{"compound": "omega-phase Ti", "system": "dilute limit of Sb doping", "method": "ML-DFT (r2SCAN)", "solution energy referenced to the solute's elemental chemical potential [eV]": -1.33}
{"compound": "amorphous Hf54Zr24Mo22 oxide", "method": "ML-r2SCAN+rVV10", "remark": "a learned potential made the glass", "elastic modulus [GPa]": 116}
{"compound": "amorphous aluminum hafnium silicon oxynitride (Al₀.₄₆Hf₀.₄₃Si₀.₁₁O₀.₇₀₈N₀.₇₀₈)", "method": "ML-r2SCAN+rVV10", "remark": "a learned potential made the glass", "ρ [g/cm^3]": 6.55}
{"compound": "WLiRbS₄", "space_group": "I-4, No. 82", "system": "(102) facet", "method": "ML-r2SCAN+rVV10", "surface energy [J/m2]": 0.28}